Surrogate-model predictions

ML-predicted r2SCAN+rVV10 predicts that hexagonal Hf5Ge3(10-10)/tetragonal NbPd3(001) has a work of separation per unit area of 4.6 J/m2.